Machine-learning estimates, not calculations

Crystal  Method  Remark  Ideal work of separation [J m⁻²]
CuPd (110)–CaZrO₃ (001) interface  ML-predicted r²SCAN+rVV10  this method failed a lab check: a work of adhesion's change between two substrates  1.24
CuPd (110)–MoSi-terminated Mo₃Si (001) interface  ML-predicted r²SCAN+rVV10  this method has passed no lab check, and failed one on pairs that react  3.92
DyH₂ (111)/Ga₂S₃ (010)  ML-predicted r²SCAN+rVV10  this method failed a lab check: work of separation  1.11
BaTe₂ (100)/SrMg₂Bi₂ (101̄1)  ML-predicted r²SCAN+rVV10  -  0.53